Formula	Symmetry	Theory	Electron effective mass m* [m₀]
ScGeNbO6	P42nm	ML-r²SCAN	1.3
sodium arsenide	P63cm	ML-r²SCAN	0.12
Cs5BiH2	Cmmm	ML-HSE06 with spin-orbit coupling where it matters, over all directions	0.3
Sr3Ca5Te8	R-3m	ML-r2SCAN+rVV10	0.4
Sr2CuF8	P-1	ML-r²SCAN	10
Sr3La3Zn2RuO12	Cm	ML-r²SCAN	10
ordered MgSe0.75S0.25	R3m	ML-r²SCAN	0.25
CoAl2N3	C2/m	ML-r²SCAN	1.0
ordered KMg0.5Hg0.5P	Ibam	ML-r²SCAN	0.22
B14H14Mn2N2O16P2	P-1	ML-r2SCAN+rVV10	3
Bi3FeNb12O36	P1	ML-r²SCAN	8
Ir5Nb3O3F20	P63/m	ML-r²SCAN	13